Please note that all values here are machine-learned estimates of the indicated method's results, not actual calculations or measurements. Some random noise has been added.

With exchange and correlation described by ML-estimated r2SCAN meta-GGA, the segregation energy (dopant energy at the best interface site minus that inside the semiconductor) for the Ni_i defect at the interface between Rh2Si and silicon(110) (remark: an idealized interface) is about -1.8 eV.
This section concerns the Zr_i defect at the plane of contact between Ga0.7La0.3O1.5 and silicon(100) (remark: an idealized interface; a learned potential made the glass), whose segregation energy (dopant energy at the best interface site minus that inside the semiconductor) in ML-estimated r2SCAN meta-GGA is -3.25 eV.
For the dopant segregation energy (best interface site relative to the semiconductor interior, negative if the interface is preferred) of P occupying one Si site at the junction of IrGa and SiGe(110) (remark: an idealized interface), ML-estimated r2SCAN meta-GGA yields about -0.8 eV.
The ML-estimated r2SCAN meta-GGA value of the best-site segregation energy (interface minus semiconductor interior) for one Pt atom in an interstitial position sitting between the copper disulfide film and the silicon(100) surface (remark: an idealized interface) is -1.1 eV.
For Pt at an interstitial site at the cobalt disilicide (fluorite type)/silicon(110) interface (remark: an idealized interface), the segregation energy (best interface site versus semiconductor bulk, negative values favour pile-up) expected from ML-estimated r2SCAN meta-GGA is about -1.1 eV.
For the segregation energy (best interface site versus semiconductor bulk, negative values favour pile-up) for the iridium monosilicide (MnP type)/SiGe(100) heterointerface hosting the C_i defect (remark: an idealized interface), the ML-estimated r2SCAN meta-GGA value is -2.5 eV.
For the Bi-on-Si substitution where TaIr3 (relaxed from COD 1538001) meets silicon(110) (remark: an idealized interface), the bulk-to-interface transfer energy (dopant energy at the best interface site minus that in the semiconductor) expected from ML-estimated r2SCAN meta-GGA is about -1.3 eV.
For B at an interstitial site at the buried interface of platinum (fcc)-covered silicon(110) (remark: an idealized interface), the segregation energy (final minus initial energy as the dopant leaves the semiconductor interior for the best interface site) expected from ML-estimated r2SCAN meta-GGA is -3.86 eV.
Estimated bulk-to-interface segregation energy for F at an interstitial site located at the silicon(111)/Hf5Ge3 (Mn5Si3 type) boundary (remark: an idealized interface) (ML-estimated r2SCAN meta-GGA): -2.2 eV.
In the ML-estimated r2SCAN meta-GGA description of interstitial Ru sitting between the vanadium disilicide film and the SiGe(100) surface (remark: an idealized interface), the interfacial segregation energy (energy at the preferred interface site, taking the semiconductor interior as zero) is about -2.7 eV.
